Approximate values from a learned model for materials that may not exist (not first-principles results).

Calculations on Y19B57P24 glass with ML-r²SCAN (remark: a learned potential made the glass) yield a per-atom formation energy of -0.46 eV per atom.
Calculations on amorphous Hf76Al18La6 oxynitride with 30% N with ML-r2SCAN+rVV10 (remark: a learned potential made the glass) yield a per-atom formation energy of -3.02 eV per atom.
With ML-r2SCAN+rVV10, we obtain for 67.7HfO2·29.7SiO2·2.6Ta2O5 glass (remark: a learned potential made the glass) a per-atom formation energy of -3.44 eV per atom.
Calculations on amorphous Hf71Sc29 oxynitride with 34% N with ML-r2SCAN+rVV10 (remark: a learned potential made the glass) yield a per-atom formation energy of -3.04 eV per atom.